Calculated results with some random noise added

approximate r2SCAN run on HfO2, interstitial Ag atoms in the 0 charge state, polar orthorhombic, unpaired electrons: 1 finished: activation energy for migration (along [0 0 1]) = 1.36 eV